Estimated by a model fitted to DFT

With estimated r²SCAN+rVV10, we obtain for Pnma YScO3(110) on R-3m MgB9N(0001) a work of separation of 2.11 J/m².
With estimated r²SCAN+rVV10, we obtain for a PrMg(100) [Pm-3m]/TiW(111) [Fd-3m] [bcc (111)] stack a work of separation of 3.19 J/m².